Estimates, from a fitted model

For each compound: ML-estimated Debye temperature [kelvins]; ML-estimated melting point [K]; ML-estimated formation enthalpy [eV/atom]; ML-estimated coefficient of linear thermal expansion [10⁻⁶/K]
Ta₀.₉₃Re₀.₀₇ = 271 2933 -0.06 6.7
Y₂B₇W₃ = 606 2679 -0.57 6.1
Mg₀.₈NiSb₀.₉₆Bi₀.₀₄ (F4̄3m) = 334 1324 -0.41 14
In₂GeSe₅ = 192 1117 -0.54 10
EuIr2 = 216 2123 -0.58 10
LaTe₂Rh₂ = 217 1636 -0.92 15
Mg23S6 = 392 1131 -0.56 22
Al2GeO4 = 518 1547 -2.82 7.1